Estimated by a model fitted to DFT

{"compound": "orthorhombic PdSi(111)/orthorhombic WTe2(001) interface", "method": "ML-estimated r2SCAN+rVV10", "work of separation [J/m²]": 0.98}
{"compound": "hexagonal Co(0001)/cubic LiI(100) interface", "method": "ML-estimated r2SCAN+rVV10", "remark": "this method failed a lab check: work of separation", "work of separation [J/m²]": 0.6}
{"compound": "cubic CoAl(110)/tetragonal YVO4(100) interface", "method": "ML-estimated r2SCAN+rVV10", "remark": "this method failed a lab check: work of separation", "work of separation [J/m²]": 1}
{"compound": "cubic HfB12(111)/TaN(10-10) [P-62m] interface", "method": "ML-estimated r2SCAN+rVV10", "work of separation [J/m²]": 5.15}
{"compound": "rhombohedral RbLaS2(0001)/cubic Si(111) interface", "method": "ML-estimated r2SCAN+rVV10", "work of separation [J/m²]": 0.31}
{"compound": "cubic DyH2(111)/tetragonal BaHCl(001) interface", "method": "ML-estimated r2SCAN+rVV10", "remark": "this method failed a lab check: work of separation", "work of separation [J/m²]": 0.42}
{"compound": "P-6m2 TaN(10-11) on Cmcm LaRh(010)", "method": "ML-estimated r2SCAN+rVV10", "work of separation [J/m²]": 2.59}
{"compound": "tetragonal V3S(101)/rhombohedral Al2O3(01-12) interface", "method": "ML-estimated r2SCAN+rVV10", "remark": "this method failed a lab check: work of separation", "work of separation [J/m²]": 1.96}
{"compound": "rhombohedral Ni3C(01-12)/monoclinic Nb2Se(100) interface", "method": "ML-estimated r2SCAN+rVV10", "work of separation [J/m²]": 2.89}
{"compound": "tetragonal TaO2(100)/rhombohedral Bi4Te3(10-14) interface", "method": "ML-estimated r2SCAN+rVV10", "remark": "this method failed a lab check: work of separation", "work of separation [J/m²]": 0.63}
{"compound": "hexagonal Tc(10-10)/tetragonal TaRu(101) interface", "method": "ML-estimated r2SCAN+rVV10", "work of separation [J/m²]": 4.96}
{"compound": "monoclinic ZnV2O6(001)/orthorhombic BeAl2O4(100) interface", "method": "ML-estimated r2SCAN+rVV10", "work of separation [J/m²]": 2.34}
{"compound": "I4/mcm TiSb2(110) on P4/mmm NbIr(101)", "method": "ML-estimated r2SCAN+rVV10", "work of separation [J/m²]": 2.99}
{"compound": "Fddd RuGa2(010) on R-3c TeO3(0001)", "method": "ML-estimated r2SCAN+rVV10", "work of separation [J/m²]": 3.31}
{"compound": "hexagonal Nd(0001)/cubic Ir(111) interface", "method": "ML-estimated r2SCAN+rVV10", "work of separation [J/m²]": 4.31}
{"compound": "tetragonal Ta3B2(110)/tetragonal Hf2Si(101) interface", "method": "ML-estimated r2SCAN+rVV10", "work of separation [J/m²]": 4.65}
{"compound": "cubic BeTe(100)/cubic BN(100) interface", "method": "ML-estimated r2SCAN+rVV10", "work of separation [J/m²]": 1.83}
{"compound": "cubic NiSi2(111)/cubic Bi2Ir2O7(111) interface", "method": "ML-estimated r2SCAN+rVV10", "work of separation [J/m²]": 3.48}
{"compound": "P63/mmc Hf(0001) on P42/mnm ZnF2(100)", "method": "ML-estimated r2SCAN+rVV10", "remark": "this method failed a lab check: work of separation", "work of separation [J/m²]": 3.16}
{"compound": "rhombohedral Y2C(0001)/monoclinic CoGe(001) interface", "method": "ML-estimated r2SCAN+rVV10", "work of separation [J/m²]": 3.07}
{"compound": "hexagonal Cd(0001)/tetragonal Zr2Ni(101) interface", "method": "ML-estimated r2SCAN+rVV10", "work of separation [J/m²]": 2.3}
{"compound": "P4bm Ba2TiSi2O8(100) on P42/mnm GeO2(100)", "method": "ML-estimated r2SCAN+rVV10", "work of separation [J/m²]": 0.9}
{"compound": "orthorhombic NbB(010)/tetragonal ZnF2(110) interface", "method": "ML-estimated r2SCAN+rVV10", "remark": "this method failed a lab check: work of separation", "work of separation [J/m²]": 2.04}
{"compound": "P4/mmm MnPt(110) on Pm-3m TiRu(110)", "method": "ML-estimated r2SCAN+rVV10", "work of separation [J/m²]": 4.36}
{"compound": "cubic HfIr3(100)/orthorhombic Cs2S3(010) interface", "method": "ML-estimated r2SCAN+rVV10", "remark": "this method failed a lab check: work of separation", "work of separation [J/m²]": 1.74}
{"compound": "tetragonal CuGaTe2(110)/cubic SnF3(110) interface", "method": "ML-estimated r2SCAN+rVV10", "work of separation [J/m²]": 0.41}
{"compound": "orthorhombic Ru5Si3(010)/hexagonal WS2(0001) interface", "method": "ML-estimated r2SCAN+rVV10", "remark": "this method failed a lab check: work of separation", "work of separation [J/m²]": 0.95}
{"compound": "Sb(0001) on LaInO3(001) (orthorhombic perovskite structure)", "method": "ML-estimated r2SCAN+rVV10", "remark": "this method failed a lab check: a work of adhesion's change between two substrates", "work of separation [J/m²]": 0.49}
{"compound": "Cu(001) on top of 4H-type SiC(10−10)", "method": "ML-estimated r2SCAN+rVV10", "remark": "this method failed its lab check", "work of separation [J/m²]": 2.93}
{"compound": "orthorhombic CaTi2O4(001)/cubic TaC(100) interface", "method": "ML-estimated r2SCAN+rVV10", "work of separation [J/m²]": 1.64}
{"compound": "Cd(0001) on top of Zr-terminated SrZrO3(101)", "method": "ML-estimated r2SCAN+rVV10", "remark": "this method failed a lab check: a work of adhesion's change between two substrates", "work of separation [J/m²]": 0.64}
{"compound": "monoclinic AlGa3N4(010) [wurtzite (11-20)]/monoclinic ScAl3N4(010) [wurtzite (11-20)] interface", "method": "ML-estimated r2SCAN+rVV10", "work of separation [J/m²]": 4.41}